Estimates, from a fitted model

For each compound: ML-estimated fundamental band gap [eV]; ML-estimated bulk modulus [GPa]; ML-estimated ε_0; ML-estimated melting point [K]; ML-estimated volume per atom V₀ [Å³/atom]
In2Si2Te3 = 1.18 27.0 16 819 29.7
La₁.₂Ba₂.₇RuO₇.₁₁S₀.₂ = 1.32 108 22 2008 15.76
Tl₂TeSe₀.₀₂S₂.₉₈ = 1.59 20.3 32 695 27.7
Sr₂CaN₂ = 1.82 64 20 1474 20.6
SmAg2InSe4 = 1.30 51 17 1244 24.9
CsSi₃GdO₈ = 6.47 67 7.4 1715 15.69
Ta₀.₈Rb₀.₂Se₂ = 0.52 30.4 21 1393 25.7
Cd₂BaGe₂O₇ = 3.53 83 10 1480 14.83
HoCs₃S₃ = 3.37 20.9 9 1241 36.2
Cs₀.₄₇Rb₀.₅₃SnI₃ = 1.43 13.2 24 672 43.9
Ag₇BaK₃S₆ = 1.55 39.7 12 1165 23.8
In₂Na₃P₃ = 1.41 38.2 15 1084 23.4
BeK₂Te₂ = 3.21 20.4 7.8 1033 33.1
GdH₂C₄S₆ = 2.85 18.2 7.1 662 18.87
RbH₂Sb₃O₉ = 3.68 77 11 1241 12.89
Co₃Cd₁₀O₉ = 1.21 107 16 1344 14.78
V₁.₉₉Mn₀.₀₁Mg₃O₈ [Cmce, #64] = 3.14 117 9 1632 11.00
SrPH4O5F = 7.37 42.9 6.8 810 10.62
Hf2Co2O7 = 1.87 219 17 2182 10.29
Ge₂O₆SrZn = 4.48 97 10 1528 12.78
InHg2BiSe5 = 1.39 35.9 35 916 27.2
PdSnTi = 0.46 118 26 1569 19.39
YCsGeS₄ = 3.26 25.1 10 1316 27.4
Ba₀.₇₅Ca₀.₂₅Sn₂S₃ = 1.70 36.5 27 1128 26.3